Machine-learning estimates, not calculations

ML-HSE06 predicts that the 1NN complex of H at an interstitial site with an empty Al lattice site in zinc-blende AlAs (remark: shallow levels aren't counted) has a -1/-2 thermodynamic level (from VBM) of 1.31 eV.

surrogate HSE06 predicts that C on O's site next to interstitial Co in MgO (space group Fm-3m) (remark: shallow levels aren't counted) has a transition level for +2/+1 relative to the VBM of 2.38 eV.

estimated HSE06 gives Li at a Zn site beside substitutional Ca on the Zn sublattice in wurtzite ZnO (space group P63mc) (remark: shallow levels aren't counted) a ε(0/-1) referenced to the valence band edge of 0.29 eV.

estimated HSE06 gives a Si vacancy paired with interstitial Co in diamond cubic Si (space group Fd-3m) (remark: shallow levels aren't counted) a ε(+1/0) above the valence band maximum of 0.13 eV.

ML-estimated HSE06 gives a nearest-neighbor pair of an extra, interstitial Ga atom and a Hf_Ga substitution in wurtzite GaN (space group P63mc) (remark: shallow levels aren't counted) a position of the +4/+2 level above the VBM of 1.52 eV.

surrogate HSE06 predicts that carbon substituting for titanium next to a tellurium atom occupying an oxygen site in rutile TiO2 (remark: shallow levels aren't counted) has a +4/+2 charge-state transition energy above the VBM of 1.18 eV.

surrogate HSE06 gives a Be atom occupying a C site next to a Cu_C substitution in C (space group Fd-3m) (remark: shallow levels aren't counted) a transition level above valence band (-1/-2) of 3.25 eV.

estimated HSE06 gives the nearest-neighbour pair of interstitial Cr and Si substituting for Al in θ-Al2O3 (remark: shallow levels aren't counted) a E(+3/+2) − E_VBM of 2.04 eV.

ML-HSE06 predicts that As substituting for O next to a Be_i interstitial in C-type Sc2O3 (remark: shallow levels aren't counted) has a (+7/+5) level measured from the valence band maximum of 1.04 eV.

estimated HSE06 gives one P atom in place of a host Zr atom in the first coordination shell of In occupying one Hf site in HfZrO4 (space group Pc) (an ordered alloy) (remark: shallow levels aren't counted) a +1/0 thermodynamic level (from VBM) of 0.75 eV.

surrogate HSE06 predicts that a nearest-neighbor pair of W replacing a Ga atom and a Si atom occupying an As site in zinc-blende GaAs (space group F-43m) (remark: shallow levels aren't counted) has a +1/0 ionization level above the VBM of 0.75 eV.

ML-HSE06 predicts that Zn substituting for Ga beside a Mg atom occupying a Ga site in CuAu-type InGaAs2 (an ordered alloy) (remark: shallow levels aren't counted) has a E(0/-1) − E_VBM of 0.04 eV.